Estimates for ideal, clean interfaces

{"compound": "film of RbCaF3(110) on CuInO2(01-12)", "method": "estimated r2SCAN+rVV10", "work of separation [J/m2]": 1.03}
{"compound": "film of PdCu3(100) on hexagonal NbN(10-11)", "method": "estimated r2SCAN+rVV10", "work of separation [J/m2]": 3.48}
{"compound": "Pt(001)–ReO3(110) interface", "method": "estimated r2SCAN+rVV10", "remark": "this method has passed no lab check, and failed one on pairs that react", "work of separation [J/m2]": 0.75}
{"compound": "film of Cr2AlC(0001) on Ag(110)", "method": "estimated r2SCAN+rVV10", "work of separation [J/m2]": 2.69}
{"compound": "I-42m NiSi3P4(100) on Fm-3m KI(100)", "method": "estimated r2SCAN+rVV10", "work of separation [J/m2]": 0.32}
{"compound": "film of LaPb3(110) on tetragonal BaTiO3(110)", "method": "estimated r2SCAN+rVV10", "remark": "this method failed a lab check: work of separation", "work of separation [J/m2]": 1.28}
{"compound": "R-3m Bi4Se3(0001) on Pm-3m ZrIr3(111)", "method": "estimated r2SCAN+rVV10", "work of separation [J/m2]": 2.18}
{"compound": "film of Os(0001) on TlBiTe2(0001)", "method": "estimated r2SCAN+rVV10", "remark": "this method failed a lab check: work of separation", "work of separation [J/m2]": 0.97}